orthorhombic Ca4P2S (space group Cmcm) by ML-r2SCAN + SOC → spin-splitting parameter α of the valence band 0.000 eV Å
monoclinic ZnH2Se2O6 (space group P21/c) by ML-r2SCAN + SOC → spin-splitting parameter α of the valence band 0.000 eV Å
ZnLa2S4 (space group Pnma) by ML-r2SCAN + SOC → spin-splitting parameter α of the valence band 0.000 eV Å
C16H15BrN2Se2 (space group P-1) by ML-r2SCAN + SOC → spin-splitting parameter α of the valence band 0.000 eV Å
tetragonal Sn2Sr3Ge2P6 (space group P4/n) by ML-r2SCAN + SOC → spin-splitting parameter α of the valence band 0.000 eV Å
triclinic C15H17As5Bi2 (space group P-1) by ML-r2SCAN + SOC → spin-splitting parameter α of the valence band 0.000 eV Å
monoclinic K3Bi2Ta3O12 (space group C2/c) by ML-r2SCAN + SOC → spin-splitting parameter α of the valence band 0.000 eV Å
monoclinic CaTa2O21V6 (space group C2/m) by ML-r2SCAN + SOC → spin-splitting parameter α of the valence band 0.000 eV Å
Cs2LiTaTe4 (space group Fddd) by ML-r2SCAN + SOC → spin-splitting parameter α of the valence band 0.000 eV Å
cubic Se3SnO4F6 (space group Fm-3m) by ML-r2SCAN + SOC → spin-splitting parameter α of the valence band 0.000 eV Å
tetragonal tin tetrafluoride (space group I4/mmm) by ML-r2SCAN + SOC → spin-splitting parameter α of the valence band 0.000 eV Å
orthorhombic ZnMgNI (space group Pnma) by ML-r2SCAN + SOC → spin-splitting parameter α of the valence band 0.000 eV Å
SrCaGe2N4 (space group R3) by ML-r2SCAN + SOC → spin-splitting parameter α of the valence band 0.084 eV Å
orthorhombic Sn2AsF5 (space group Cmcm) by ML-r2SCAN + SOC → spin-splitting parameter α of the valence band 0.000 eV Å
monoclinic palladium disulfide (space group P21/c) by ML-r2SCAN + SOC → spin-splitting parameter α of the valence band 0.000 eV Å
cubic Bi6SrTe7Se5 (space group F-43m) by ML-r2SCAN + SOC → spin-splitting parameter α of the valence band 0.435 eV Å